Rough figures, taken from calculations and perturbed at random

1. wurtzite GaN, Al_Ga-H_i complex: approximate HSE06 neutral-state association energy 0.56 eV
2. 4H-SiC, Ga_Si-Ga_Si pair: approximate HSE06 E_B (neutral) 0.42 eV
3. HfZrO4 (Pc), substitutional N on the O site and substitutional W on the Hf site side by side, an ordered alloy: approximate HSE06 (remark: a level of N_O–W_Hf may be missing) energy gain upon N_O(-1) + W_Hf(-2) → N_O–W_Hf(-3) -0.13 eV
4. polar orthorhombic HfO2, first-neighbour pair formed by Zr substituting for Hf and the Sr-on-Hf substitution: approximate HSE06 neutral binding energy -0.27 eV
5. 2H-AlN, complex of substitutional Ge on the Al sublattice and Si replacing an Al atom: approximate HSE06 complex binding energy with E_F at the valence band's top -0.41 eV
6. low quartz (SiO2), one H atom in an interstitial position as a nearest neighbour of the Ge_Si substitutional defect: approximate HSE06 binding energy (positive if they attract) (between neutral defects) 0.85 eV
7. c-Si, first-neighbour pair formed by C at an interstitial site and B at a site normally held by Si: approximate HSE06 binding energy evaluated at the conduction band's bottom 0.68 eV
8. zinc-blende GaP, O on P's site next to a vacancy of P: approximate HSE06 (remark: O_P–v_P(-1) can rearrange into a lower defect; the host may rearrange around O_P–v_P(-1); O_P–v_P can rearrange into a lower defect; v_P can rearrange into a lower defect) complex binding energy, O_P(0) + v_P(-1) → O_P–v_P(-1) 1.36 eV
9. beta-Ga2O3 (C2/m), Al on Ga's site next to Zn on Ga's site: approximate HSE06 energy gain upon Al_Ga(0) + Zn_Ga(0) → Al_Ga–Zn_Ga(0) 0.22 eV